These calculated values have been blurred a little, so none is exact.

We consider Hf_In-Zr_In in bixbyite indium oxide (#206), for which the approximate r²SCAN lowest calculated energy vs. the NN pair (charge +2, separation 5.08 Å) is about -0.03 eV.
This section concerns N_O-Y_Hf in HfZrO4 (HZO) (#7, atomically ordered alloy), whose lowest calculated energy vs. the NN pair (charge -2, separation 4.04 Å) in approximate r²SCAN is about -0.09 eV.
Going by approximate r²SCAN, the lowest calculated energy vs. the NN pair (charge +1, separation 4.71 Å) for In on Ge's site next to S on Ge's site in diamond-cubic Ge (Fd-3m) should be 1.1 eV.
Question: For Be_Ga-F_O in monoclinic gallium oxide, what is the lowest calculated energy vs. the NN pair (charge 0, separation 3.55 Å) in approximate r²SCAN? Answer: 0.9 eV.
For reference, the approximate r²SCAN lowest calculated energy vs. the NN pair (charge +2, separation 4.7 Å) for Al_Mg-F_O in rock-salt magnesium oxide is about -0.1 eV.
For the lowest calculated energy vs. the NN pair (charge -1, separation 3.62 Å) of N on O's site next to Sn on Si's site in α-quartz SiO2 (P3221), approximate r²SCAN yields -0.3 eV.
As for Cl on O's site next to Zn on Ga's site in β-Ga2O3 (C2/m), the lowest calculated energy vs. the NN pair (charge 0, separation 4.29 Å) with approximate r²SCAN comes out at about 0.74 eV.
We report the approximate r²SCAN lowest calculated energy vs. the NN pair (charge -1, separation 3.56 Å) for Be on C's site next to P on C's site in C (Fd-3m) as about 0.62 eV.
For the lowest calculated energy vs. the NN pair (charge -4, separation 4.52 Å) for C_O-Sr_Zr in monoclinic zirconia (#14), the approximate r²SCAN value is -0.6 eV.
For As_Ge-Sb_Ge in diamond-cubic germanium (#227), the lowest calculated energy vs. the NN pair (charge +2, separation 5.68 Å) expected from approximate r²SCAN is about -0.28 eV.
The lowest calculated energy vs. the NN pair (charge +2, separation 3.64 Å) that approximate r²SCAN assigns to S_N-Zr_Al in wurtzite aluminum nitride (#186) is -0.4 eV.
